These calculated values have been blurred a little, so none is exact

We ran approximate HSE06 hybrid DFT on a F substitutional on C complexed with an interstitial F atom in 4H-silicon carbide and found that its complex binding energy for (F_C–F_i)^{+1} formed from F_C^{+2} + F_i^{-1} (energy cost of separating the pair) is 3.48 eV.

When O vacancy in monoclinic HfO2 (P21/c) is calculated with approximate HSE06 hybrid DFT, the (+1/0) thermodynamic transition level above the valence band edge is 4.04 eV.

We ran approximate HSE06 hybrid DFT on Ca on Ga's site next to Ca on Ga's site in wurtzite GaN (P63mc) and found that its (-1/-2) thermodynamic transition level above the valence band edge is 1.19 eV.

We ran approximate HSE06 hybrid DFT on a vacancy of O next to a vacancy of O in InGaZnO4 (P2/m) (an ordered alloy) and found that its complex binding energy for n-type limit, EF = Ec (energy cost of separating the pair) is 0.17 eV.